| Crystal | Symmetry | Case | Theory | Remark | Result |
|---|---|---|---|---|---|
| AlGaN2(0001)–V3Ir interface | - | - | ML-DFT-r2SCAN | - | interface energy 1.32 J/m² |
| bilayer 1T-Ta2CS2 | - | - | ML-r2SCAN+rVV10 | this method failed a lab check | work of separation 0.380 J/m² |
| GeSe(001) [Pnma] grown on SrMnO3(100) [Pm-3m] | - | - | ML-r2SCAN+rVV10 with HSE06 band edges | - | valence offset (film less substrate) 1.29 eV |
| strontium thioaluminate (001) | I422, #97 | - | ML-RPBE | - | adsorption energy of H by RPBE 1.84 eV |
| Rb2Zn5Fe3As12P4 | Cmmm, #65 | Zn self-interstitial | ML-DFT-HSE06 | further charges may be stable | transition level above valence band (+1/0) 0.80 eV |
| H-terminated diamond(100)–Rh2Si interface | - | - | ML-r2SCAN with HSE06 band edges | this method failed a lab check | electron barrier 4.91 eV |
| amorphous Sb59Ge24Te17 | - | - | ML-r2SCAN+rVV10 | a learned potential made the glass | formation energy 0.12 eV/atom |
| lithiowodginite (LiTa3O8) | - | - | ML-r2SCAN+rVV10 | - | predicted band gap 3.94 eV |